Surrogate-model predictions

| Crystal | Space group | System | Method | Result |
|---|---|---|---|---|
| quartz-type GeO2 | - | Ba_int in charge state +2 | ML-predicted r2SCAN | migration barrier 0.43 eV |
| germanium | - | +1 state of Sb substituting Ge and migrating via a Ge vacancy | ML-predicted r2SCAN | diffusion barrier 1 eV |
| TaN | - | vacancy-assisted Zn on N sites (with V_N), WC-type | estimated r2SCAN | migration enthalpy 4.28 eV |
| Y2O3 | Ia-3 | Co_int [0], bixbyite | ML-r2SCAN | migration barrier 0.76 eV |
| rhombohedral YOF | - | +3 state of mobile interstitial As | ML-predicted HSE06 | activation energy for migration 1.83 eV |
| HfO2 | P21/c | Fe(Hf) diffusing via V(Hf) with charge -5, monoclinic | ML-predicted r2SCAN | migration barrier 2.41 eV |
| Sc2O3 | Ia-3 | Br migration by the interstitial mechanism, bixbyite, charge +1 | surrogate HSE06 | migration enthalpy 1.61 eV |
| C | - | 0 state of interstitial Te, diamond-cubic | surrogate HSE06 | energy barrier for diffusion (excluding formation) 6.03 eV |